Estimated by a model fitted to DFT

SiC(110) (F-43m)/NiO(100) by surrogate r2SCAN+rVV10 → work per unit area to separate the interface into two free surfaces 2.32 J m⁻²
ZrGe2(010)/NiSi(001) by surrogate r2SCAN+rVV10 → work per unit area to separate the interface into two free surfaces 2.76 J m⁻²
VB2(10-11)/Pt(100) by surrogate r2SCAN+rVV10 → work per unit area to separate the interface into two free surfaces 4.39 J m⁻²
Pm-3n W(100) on Im-3m V(111) by surrogate r2SCAN+rVV10 → work per unit area to separate the interface into two free surfaces 5.91 J m⁻²
I4/mmm TaNi2(112) on Im-3m Fe(100) by surrogate r2SCAN+rVV10 → work per unit area to separate the interface into two free surfaces 4.43 J m⁻²
LiGa(100)/Ti(10-10) by surrogate r2SCAN+rVV10 → work per unit area to separate the interface into two free surfaces 2.77 J m⁻²
Cs2PtC2(10-10)/ZnO(11-20) by surrogate r2SCAN+rVV10 → work per unit area to separate the interface into two free surfaces 0.58 J m⁻²
Ba2ZnN2(110)/BaF2(110) by surrogate r2SCAN+rVV10 → work per unit area to separate the interface into two free surfaces 0.51 J m⁻²
Pm-3m HfIr3(111) on P42/mnm TiO2(101) by surrogate r2SCAN+rVV10 (remark: this method failed a lab check: work of separation) → work per unit area to separate the interface into two free surfaces 2.22 J m⁻²
MgAu(111)/AlP(111)A by surrogate r2SCAN+rVV10 (remark: this method failed a lab check: work of separation) → work per unit area to separate the interface into two free surfaces 1.61 J m⁻²
LaSe(100)/InP(110) by surrogate r2SCAN+rVV10 (remark: this method failed a lab check: work of separation) → work per unit area to separate the interface into two free surfaces 1.16 J m⁻²
RbPrSe2(10-11)/AgBr(100) by surrogate r2SCAN+rVV10 → work per unit area to separate the interface into two free surfaces 0.49 J m⁻²
Fd-3m YNi2(110) on F-43m TaRuSb(110) by surrogate r2SCAN+rVV10 (remark: this method failed a lab check: work of separation) → work per unit area to separate the interface into two free surfaces 3.45 J m⁻²
YPt3(111)/RuP2(001) by surrogate r2SCAN+rVV10 (remark: this method failed a lab check: work of separation) → work per unit area to separate the interface into two free surfaces 3.34 J m⁻²
NdB6(111)/BaF2(111) by surrogate r2SCAN+rVV10 (remark: this method failed a lab check: work of separation) → work per unit area to separate the interface into two free surfaces 0.59 J m⁻²
P-6m2 TaN(11-20) on Pnma CaH2(100) by surrogate r2SCAN+rVV10 (remark: this method failed a lab check: work of separation) → work per unit area to separate the interface into two free surfaces 2.28 J m⁻²
V6Si5(011)/SnS(100) by surrogate r2SCAN+rVV10 (remark: this method failed a lab check: work of separation) → work per unit area to separate the interface into two free surfaces 1.37 J m⁻²
Mg(0001) on PdSi(011) (MnP structure) by surrogate r2SCAN+rVV10 (remark: this method has passed no lab check, and failed one on pairs that react) → reversible work per unit area to separate the interface into two free surfaces 1.99 J m⁻²
P63mc InN(10-10) on P-3m1 SrMg2Sb2(10-11) by surrogate r2SCAN+rVV10 → work per unit area to separate the interface into two free surfaces 1.15 J m⁻²
KF(100)/Rb2Se(110) by surrogate r2SCAN+rVV10 → work per unit area to separate the interface into two free surfaces 0.23 J m⁻²
Ag(110)/HoMg(100) by surrogate r2SCAN+rVV10 → work per unit area to separate the interface into two free surfaces 2.4 J m⁻²
Fm-3m HfO2(111) on P63/m Ba4Ta2O9(0001) by surrogate r2SCAN+rVV10 → work per unit area to separate the interface into two free surfaces 0.4 J m⁻²
Fm-3m YSe(100) on I4/mcm Hf2Si(001) by surrogate r2SCAN+rVV10 → work per unit area to separate the interface into two free surfaces 1.96 J m⁻²
Pt(110)/ZrTe(10-10) by surrogate r2SCAN+rVV10 → work per unit area to separate the interface into two free surfaces 2.32 J m⁻²